Machine-learning estimates, not calculations

B32 LiGa(111) on cubic Fe(110)
functional: estimated r²SCAN+rVV10
work of separation (WoS): 2.35 J/m2

hexagonal Hf(10-10) on hexagonal GaN(10-10)
functional: estimated r²SCAN+rVV10
remark: this method failed a lab check: work of separation
work of separation (WoS): 4.24 J/m2